Neural-network predictions for real and hypothetical materials (not calculations).

ML-r²SCAN+rVV10 with HSE06 band edges run on monolayer SnS on Mg(10-10) (remark: this method failed a lab check) finished: n-type SBH = 0.55 eV
ML-r²SCAN+rVV10 with HSE06 band edges run on single-layer SnSe2 contacted by Ir(111) (remark: this method failed a lab check) finished: n-type SBH = 0.11 eV
ML-r²SCAN+rVV10 with HSE06 band edges run on single-layer GeS contacted by Cu(110) (remark: this method failed a lab check) finished: n-type SBH = 0.91 eV
ML-r²SCAN+rVV10 with HSE06 band edges run on single-layer PdSe2 contacted by In(001) (remark: this method failed a lab check) finished: n-type SBH = 0.65 eV
ML-r²SCAN+rVV10 with HSE06 band edges run on single-layer WSSe (Se side down) contacted by Nb2CS2 (remark: this method failed a lab check) finished: n-type SBH = 1.97 eV
ML-r²SCAN+rVV10 with HSE06 band edges run on single-layer WSSe (Se side down) contacted by Y(0001) (remark: this method failed a lab check) finished: n-type SBH = 0.64 eV
ML-r²SCAN+rVV10 with HSE06 band edges run on single-layer MoS2 contacted by Tl(0001) (remark: this method failed a lab check) finished: n-type SBH = 0.22 eV
ML-r²SCAN+rVV10 with HSE06 band edges run on single-layer HfSe2 contacted by Ni(100) (remark: this method failed a lab check) finished: n-type SBH = 0.25 eV